{"formula": "KZnF3(110) [Pm-3m] on TiAl(101) [P4/mmm]", "xc": "ML-r²SCAN+rVV10", "remark": "this method failed a lab check", "work of interfacial separation [J m-2]": 1.76}
{"formula": "TiW(110) [Fd-3m] [bcc (110)] on CoAu3(110) [Pm-3m]", "xc": "ML-r²SCAN+rVV10", "remark": "this method failed a lab check", "work of interfacial separation [J m-2]": 4.47}
{"formula": "SrN2O6(110) [Pa-3] on C(111) [Fd-3m]", "xc": "ML-r²SCAN+rVV10", "remark": "this method failed a lab check", "work of interfacial separation [J m-2]": 1.45}
{"formula": "PtS(101) [P4_2/mmc] on Bi3GaO6(110) [Cmc2_1]", "xc": "ML-r²SCAN+rVV10", "remark": "this method failed a lab check", "work of interfacial separation [J m-2]": 0.77}
{"formula": "BaAl2O4(0001) [P6_322] on TiO2(110) [P4_2/mnm]", "xc": "ML-r²SCAN+rVV10", "remark": "this method failed a lab check", "work of interfacial separation [J m-2]": 1.57}
{"formula": "P-4m2 InGaSb2(100) [zincblende (110)] on C2/m Ga2O3(100)", "xc": "ML-r²SCAN+rVV10", "remark": "this method failed a lab check", "work of interfacial separation [J m-2]": 0.29}
{"formula": "TiO2(110) [P4_2/mnm] on CsF(110) [Fm-3m]", "xc": "ML-r²SCAN+rVV10", "remark": "this method failed a lab check", "work of interfacial separation [J m-2]": 0.64}
{"formula": "CoGa3(100) [P4_2/mnm] on AlGaAs2(100) [P-4m2] [zincblende (110)]", "xc": "ML-r²SCAN+rVV10", "remark": "this method failed a lab check", "work of interfacial separation [J m-2]": 1.47}